Surrogate-model predictions

surrogate HSE06 predicts that a complex of substitutional fluorine on the oxygen sublattice and interstitial copper in rutile TiO2 (remark: shallow levels aren't counted) has a +1/0 level relative to the VBM of 3.12 eV. estimated HSE06 gives the nearest-neighbour pair of La occupying one Hf site and the Ba-on-Hf substitution in baddeleyite-type HfO2 (remark: shallow levels aren't counted) a (-1/-3) level measured from the valence band maximum of 1.86 eV. ML-estimated HSE06 gives one N atom in an interstitial position and one Ti atom in place of a host Ga atom side by side in crystalline InGaZnO4, with Ga and Zn ordered in rows (remark: shallow levels aren't counted) an energy of the +3/+2 transition above the valence band top of 0.5 eV. surrogate HSE06 gives an interstitial Fe atom next to Re on the Sc sublattice in cubic Sc2O3 (remark: shallow levels aren't counted) a transition level above valence band (+1/0) of 4.1 eV. estimated HSE06 gives an extra, interstitial Cu atom paired with an In_i interstitial in bixbyite In2O3 (remark: shallow levels aren't counted) a thermodynamic charge transition level (+4/+2) from the valence band of 2.04 eV. estimated HSE06 predicts that the Mg_C-F_i pair in diamond (C) (remark: shallow levels aren't counted) has a thermodynamic charge transition level (0/-1) from the valence band of 1.85 eV. ML-estimated HSE06 predicts that the first-neighbour pair formed by the La_In substitutional defect and a single Mo atom replacing In in zinc-blende InP (remark: shallow levels aren't counted) has a +2/+1 level, VBM-referenced of 0.47 eV. ML-estimated HSE06 predicts that calcium in place of one silicon atom paired with a silicon atom occupying a nitrogen site in β-Si3N4 (remark: shallow levels aren't counted) has a E(+1/0) − E_VBM of 2.64 eV. ML-estimated HSE06 gives the nearest-neighbour configuration of the Te_Ge substitutional defect and a single Li interstitial in germanium (remark: shallow levels aren't counted) a transition level above valence band (+3/+1) of 0.44 eV. estimated HSE06 gives the V_N-Li_i complex in alpha-GaN (remark: shallow levels aren't counted) a transition level above valence band (+2/+1) of 2.38 eV. surrogate HSE06 predicts that the first-neighbour pair formed by one N atom in an interstitial position and Sn at a site normally held by Si in α-quartz SiO2 (remark: shallow levels aren't counted) has a transition level above valence band (+2/+1) of 0.79 eV. ML-estimated HSE gives a complex of a substitutional Zn impurity and the vanadium interstitial in Si (remark: shallow levels aren't counted) a charge-state transition level (+/0) referenced to the VBM of 0.44 eV. surrogate HSE06 gives a nearest-neighbor pair of a Zr_Hf substitution and a P_Si substitution in zircon-type HfSiO4 (remark: shallow levels aren't counted) a -1/-2 ionization level above the VBM of 6.39 eV. surrogate HSE06 gives Ca occupying one Mo site and one Ta atom in place of a host Mo atom side by side in 2H-MoS2 (space group P63/mmc) (remark: shallow levels aren't counted) a location of ε(-2/-3) above the valence band edge of 1.16 eV. ML-estimated HSE06 gives the N_i defect in the first coordination shell of P on the O sublattice in monoclinic ZrO2 (remark: shallow levels aren't counted) a +1/0 charge-state transition energy above the VBM of 3.16 eV. ML-HSE06 gives In on Al's site next to Nb on Al's site in wurtzite AlN (space group P63mc) (remark: shallow levels aren't counted) a +2/+1 thermodynamic level (from VBM) of 2.98 eV. ML-HSE06 predicts that N on O's site next to Si on La's site in hexagonal La2O3 (remark: shallow levels aren't counted) has an energy of the +8/+6 transition above the valence band top of 0.51 eV. ML-HSE06 predicts that the Li_La-V_La complex in rhombohedral perovskite LaAlO3 (remark: shallow levels aren't counted) has a ε(+1/0) above the valence band maximum of 0.27 eV. ML-HSE06 gives P at a site normally held by O with the Cu_Sn substitutional defect as its nearest neighbour in rutile SnO2 (space group P42/mnm) (remark: shallow levels aren't counted) a +2/+1 level, VBM-referenced of 1.73 eV. ML-estimated HSE06 gives Ga substituting for F adjacent to Ga occupying one Ca site in fluorite CaF2 (remark: shallow levels aren't counted) a location of ε(0/-2) above the valence band edge of 8 eV. estimated HSE06 gives substitutional H on the Si site in the first coordination shell of a single F interstitial in zinc-blende SiGe (space group F-43m) (an ordered alloy) (remark: shallow levels aren't counted) a transition level above valence band (-1/-2) of 0.7 eV. surrogate HSE06 predicts that the P_Se substitutional defect and substitutional S on the Se site side by side in 2H-WSe2 (space group P63/mmc) (remark: shallow levels aren't counted) has a ε(0/-1) − E_V of 0.12 eV. estimated HSE06 gives a missing Be atom beside Ta replacing a Be atom in wurtzite BeO (space group P63mc) (remark: shallow levels aren't counted) a transition level above valence band (+1/0) of 4.3 eV. ML-estimated HSE06 predicts that Cu on C's site next to In on C's site in 3C-SiC (remark: shallow levels aren't counted) has a +2/+1 level relative to the VBM of 0.29 eV.